Calculated results with some random noise added

According to approximate HSE06, Ta at a site normally held by Hf with substitutional Sc on the Hf site as its nearest neighbour in monoclinic HfO2 has a binding energy (positive if they attract) (Sc_Hf(0) + Ta_Hf(+1) → Sc_Hf–Ta_Hf(+1)) of -0.25 eV.
At the approximate HSE06 level, the first-neighbour pair formed by one Se atom in place of a host As atom and the Te-on-As substitution in zinc-blende GaAs shows an equilibrium binding energy at the conduction band's bottom of -0.5 eV.